Neural-network predictions for real and hypothetical materials

film of Mg5Ga2 on diamond(100) / ML-r²SCAN / interface energy 3.87 J/m²
CaLa6Y3Ge2I9 [No. 214] / ML-r²SCAN+rVV10 / formation energy -1.43 eV/atom
TlBaBiTeO6 [No. 12] / ML-r²SCAN+rVV10 / bulk modulus 97 GPa
double perovskite Y2CoMnO6(111) surface / ML-RPBE / adsorption energy of O by RPBE 1.47 eV